Estimates from a network trained on simulations for possibly hypothetical materials.

With ML-r²SCAN, we obtain for Pt₂HfGa (space group Fm3̄m, No. 225) a Drude plasma energy ħΩ_p of 5.90 eV.
Calculations on Y₃Pd₂CuRh₃ (space group P6̄2m, No. 189) with ML-r²SCAN yield a Drude plasma energy ħΩ_p of 3.36 eV.
Calculations on V12IrGe3 (space group Pmmm) with ML-r²SCAN yield a Drude plasma energy ħΩ_p of 2.29 eV.
With ML-r²SCAN, we obtain for La₂CoFeSn (space group P4/mmm, No. 123) a Drude plasma energy ħΩ_p of 3.12 eV.
Calculations on Al₂TaS₆ (space group P3̄1m, No. 162) with ML-r²SCAN yield a Drude plasma energy ħΩ_p of 2.23 eV.
Calculations on CoNi₂Cu (space group R3m, No. 160) with ML-r²SCAN yield a Drude plasma energy ħΩ_p of 6.89 eV.
With ML-r²SCAN, we obtain for CaAl₂Cu₂ (space group I4/mmm, No. 139) a Drude plasma energy ħΩ_p of 6.55 eV.
Calculations on La₂AlZn₃In₃Co (space group I4/mmm, No. 139) with ML-r²SCAN yield a Drude plasma energy ħΩ_p of 3.20 eV.